{"formula": "Al3 Ba2 Pd4 Sn1", "sg": "#115", "xc": "ML-r2SCAN", "interband ε2 (0.75 eV)": 52}
{"formula": "B6 La1 Pd6", "sg": "#72", "xc": "ML-r2SCAN", "interband ε2 (0.75 eV)": 38.6}
{"formula": "Mg1 Sn2 Y1", "sg": "#123", "xc": "ML-r2SCAN", "interband ε2 (0.75 eV)": 44.9}
{"formula": "Hf3Ir2Si3", "sg": "Cmcm", "xc": "ML-r2SCAN", "interband ε2 (0.75 eV)": 28.5}
{"formula": "SrCaBi", "sg": "I4/mmm", "xc": "ML-r2SCAN+rVV10", "interband ε2 (0.75 eV)": 2.97}
{"formula": "Mg6PtSb", "sg": "P4/mmm", "xc": "ML-r2SCAN", "interband ε2 (0.75 eV)": 39.4}
{"formula": "Al1 Au3 Mn1 Ni5 Sn3", "sg": "#115", "xc": "ML-r2SCAN", "interband ε2 (0.75 eV)": 31.7}
{"formula": "Ga1 Ni2 Zn1", "sg": "#25", "xc": "ML-r2SCAN", "interband ε2 (0.75 eV)": 19.8}